# Predictions of a model fitted to DFT for materials that may not exist (not calculations)

According to ML-r²SCAN+U shifted to the HSE06 gap, hexagonal Zn₃Fe₂TeO₉ (space group P6₃mc, No. 186) has an onset of direct absorption at 10 per μm of 3.99 eV.

At the ML-r2SCAN meta-GGA level, monoclinic Y(TeO₄)F (space group C2/m, No. 12) shows a vibrational free energy (50 K) of 62.1 meV/atom.

At the ML-r²SCAN+rVV10 level, tetragonal In₃Cu₂SnTe₈Au₂ (space group I4̄2m, No. 121) shows a vibrational free energy (200 K) of -23.6 meV/atom.

At the ML-r²SCAN+rVV10 level, rhombohedral Y₈PTe₄Se₃ (space group R3̄m, No. 166) shows a permittivity at 633 nm (ε2) of 7.4.

At the ML-r2SCAN meta-GGA level, orthorhombic Ca₆Au₅Ge (space group Cmmm, No. 65) shows a permittivity at 633 nm (ε2) of 6.8.

At the ML-r²SCAN+U+rVV10 level, trigonal NiPdBr₆ (space group P3̄1c, No. 163) shows a hole mass (along c) of 4.0 m_e.

At the ML-r2SCAN meta-GGA level, monoclinic lanthanum digermanide (space group P2₁/c, No. 14) shows a highest phonon frequency of 234 cm-1.

According to ML-r2SCAN meta-GGA, Zn6GaCu2HgIr (space group P4/mmm) has a universal anisotropy index of 2.46.